# A fitted model's guesses for possibly hypothetical materials (not simulated directly)

[ML-r²SCAN] amorphous Si0.61Nb0.29Mg0.1O2.045 (remark: a learned potential made the glass): formation energy = -2.87 eV/atom
[ML-r2SCAN+D3] amorphous As24S55Sb21 (remark: a learned potential made the glass): formation energy = -0.11 eV/atom
[ML-r2SCAN+D3] amorphous Ge20S17Si63 (remark: a learned potential made the glass): formation energy = -0.29 eV/atom
[ML-r2SCAN+D3] amorphous Sb14Ge13Se73 (remark: a learned potential made the glass): formation energy = -0.11 eV/atom